amorphous As18Sb5S70Ga7 was studied in an ML model of a learned potential, where its ρ equals 2.9 g cm⁻³.
Within an ML model of a learned potential, melt-quenched amorphous Ta2O5–SiO2–Al2O3–TiO2 (30 mol% Ta2O5, 51.4 mol% SiO2, 12.9 mol% Al2O3, 5.7 mol% TiO2) is found to have a ρ of 4.4 g cm⁻³.
Within an ML model of a learned potential, melt-quenched amorphous Si15As44Te20Se21 (at.%) is found to have a ρ of 4.2 g cm⁻³.
Within an ML model of a learned potential, melt-quenched amorphous Ge18Te82 (at.%) is found to have a ρ of 5.4 g cm⁻³.
Within an ML model of a learned potential, amorphous Y36Sb33Pt31 oxynitride with 25% N is found to have a ρ of 5.4 g cm⁻³.
Within an ML model of a learned potential, melt-quenched amorphous Si0.86Mg0.07Sc0.07O1.31N0.39 is found to have a ρ of 2.6 g cm⁻³.
amorphous Al55Ta34Se11 oxide was studied in an ML model of a learned potential, where its ρ equals 4.9 g cm⁻³.
Within an ML model of a learned potential, melt-quenched amorphous Ge48Si13Se28S11 (at.%) is found to have a ρ of 4.1 g cm⁻³.
Within an ML model of a learned potential, melt-quenched amorphous Ge68Si32 (at.%) is found to have a ρ of 4.5 g cm⁻³.
amorphous Si51Mg49 oxide was studied in an ML model of a learned potential, where its ρ equals 2.6 g cm⁻³.
amorphous As60La40 oxynitride with 5% N was studied in an ML model of a learned potential, where its ρ equals 4.9 g cm⁻³.
amorphous La55Ti27Si18 oxide was studied in an ML model of a learned potential, where its ρ equals 5.2 g cm⁻³.
melt-quenched amorphous Si0.47Ta0.36Al0.17O1.05N0.7 was studied in an ML model of a learned potential, where its ρ equals 4.9 g cm⁻³.
Within an ML model of a learned potential, melt-quenched amorphous SiO2–Ta2O5–Al2O3 (81.7 mol% SiO2, 12.4 mol% Ta2O5, 5.9 mol% Al2O3) is found to have a ρ of 3.2 g cm⁻³.
Within an ML model of a learned potential, melt-quenched amorphous Ge19Si23As11Se21S26 (at.%) is found to have a ρ of 3.1 g cm⁻³.
melt-quenched amorphous Ga10As42S48 (at.%) was studied in an ML model of a learned potential, where its ρ equals 3.4 g cm⁻³.
Within an ML model of a learned potential, amorphous As13Ge9Se78 is found to have a ρ of 4.1 g cm⁻³.
Within an ML model of a learned potential, melt-quenched amorphous Ga6Si23Te26S45 (at.%) is found to have a ρ of 2.9 g cm⁻³.
Within an ML model of a learned potential, amorphous Al49Si45Ta6 oxide is found to have a ρ of 2.8 g cm⁻³.
amorphous As61Al36Y3 oxynitride with 40% N was studied in an ML model of a learned potential, where its ρ equals 3.9 g cm⁻³.
melt-quenched amorphous Ge9Te38Se53 (at.%) was studied in an ML model of a learned potential, where its ρ equals 4.8 g cm⁻³.
amorphous As13Ga12Se58S17 was studied in an ML model of a learned potential, where its ρ equals 4.0 g cm⁻³.
Within an ML model of a learned potential, amorphous Se54Al46 oxide is found to have a ρ of 3.3 g cm⁻³.
melt-quenched amorphous Si0.44La0.23Al0.23Ti0.1O1.16N0.41 was studied in an ML model of a learned potential, where its ρ equals 3.8 g cm⁻³.